However they are worded, all statements below give machine-learned estimates of the named method's results, not calculations or measurements. Some random noise has been added.

The predicted interfacial segregation energy (energy at the preferred interface site, taking the semiconductor interior as zero) for a single Ru interstitial at the buried interface of LaGa2-covered Ge(001) (remark: an idealized interface), using ML-r2SCAN, is -3.0 eV.
For a system consisting of Cu on a host lattice site and Al on a host lattice site side by side in Ge (Fd-3m) (remark: all defects neutral), the ML-HSE06 defect-pair binding energy is about 0.4 eV.
With exchange and correlation described by ML-r2SCAN, the relaxed separation energy per unit area for Os(0001) deposited over Ti at 1/3 monolayer coverage on C-ended WC(0001) (tungsten carbide structure) (remark: not checked against measurements) is 2.45 J/m2.
The predicted binding energy (energy released when two neutral defects form a neutral pair) for an interstitial Zn atom directly beside Y on the Be sublattice in wurtzite BeO, using ML-HSE06, is -0.71 eV.
Based on ML-r2SCAN, the best-site segregation energy for the Cr/Ge(111) heterointerface hosting Se occupying one Ge site (remark: an idealized interface) is estimated at about -1.73 eV.
Modelling the vacancy-dopant cluster AlS3V in germanium (remark: all defects neutral) with ML-HSE06, one finds that the overall binding energy is about 6.6 eV.
Estimated segregation energy for an interstitial vanadium atom at the junction of Mo and Si(111) (remark: an idealized interface) (ML-r2SCAN): -2.86 eV.
This section concerns the dopant-decorated vacancy Al2V in silicon with a single Ag interstitial attached, whose trap binding energy (last interstitial only, all species neutral, positive if trapped) in ML-HSE06 is 3.18 eV.
For one H atom in an interstitial position at the plane of contact between amorphous Al0.5Ca0.5O0.91N0.23 and Si3Ge(001) (remark: an idealized interface; a learned potential made the glass), the ML-r2SCAN segregation energy per atom (most stable interface position minus a position inside the semiconductor) is about -0.9 eV.
The table lists the ML-r2SCAN bulk-to-interface segregation energy for interstitial vanadium at the interface of Ta2C on Si(001) (remark: an idealized interface) as -3.1 eV.
For a single B interstitial placed at the Hf-on-Si(110) interface (remark: an idealized interface), the interface segregation energy at the ML-r2SCAN level of theory is -3.77 eV.
The ML-HSE06 data give the complex binding energy (sum of the two neutral formation energies minus that of the neutral pair) for the nearest-neighbour configuration of the Co_i defect and one Cl atom in place of a host Se atom in bulk 2H-WSe2 as 0.5 eV.
The ML-r2SCAN prediction for the separation energy per unit area (after relaxation, impurity kept on the side that minimizes the energy) of the Bi(0001)/anti-CdI2-type Ta2C(01-12) stack with S at a dose of 1.3e15 cm^-2 between the layers (remark: not checked against measurements) is 0.12 J/m².
The ML-r2SCAN data give the segregation energy for the Mg_Ge substitutional defect at the buried interface of NiGe-covered Ge(111) (remark: an idealized interface) as -1.93 eV.
